Estimates, from a fitted model

# ML-estimated bandgap [eV]; ML-estimated high-frequency dielectric constant; ML-estimated shear modulus [GPa]
Ba₀.₅₁O₃Sr₀.₄₉Ti | 3.37 5.4 90
Zn₀.₉₈Ca₀.₀₂F₂ | 8.20 2.20 36
InHg₄As₃.₂Br₂.₈ | 1.66 7.8 12
PdGa₅Te₀.₂₄S₇.₇₆ | 2.51 5.8 23
LiI₀.₉₅Br₀.₀₅ | 5.94 3.71 12
LiIn₂Cu₀.₉₆K₀.₀₄Se₄ | 1.44 6.3 18
LiCd2AlSe4 | 2.76 5.2 17
Si0.04C0.96 | 4.54 5.8 390
VAsO₄ | 1.83 4.00 44
K₂Na₃LuTe₄ | 2.46 4.63 11
Rb₃Ag(WO₄)₂ | 3.71 3.19 14
In₂Se₄Sr | 2.38 6.0 18
Re₃Te₄F | 0.73 12.4 20
K₀.₂₄Li₂.₇₆AsO₄ | 5.77 2.60 33
Ba₀.₉La₀.₁SnN₃ | 1.89 6.5 48
Rb₀.₈K₀.₂Bi₃Se₅ | 0.54 13.6 15